# A fitted model's guesses (not calculations)

Crystal  Space group  Method  Remark  Result
SiMo  R3m, No. 160  ML-GW (G₀W₀@HSE06)  -  estimated E_gap 0.10 eV
SrZrO3/LaxY1−xScO3 (x = 0.5) heterostructure, coherently strained to (001)-oriented BaHf0.25Ti0.75O3  -  an ML model of a dielectric-dependent hybrid + spin-orbit coupling  this method failed a lab check  valence band offset of the first layer with respect to the second layer -0.60 eV
cubic LuMg(100) on top of fcc Au(100)  -  ML-r2SCAN+rVV10  this method failed a lab check  work of separation W_sep 4.24 J/m²
SnCl4  I4/mmm  ML-r2SCAN+rVV10  -  valence-band hole effective mass 3.15 m0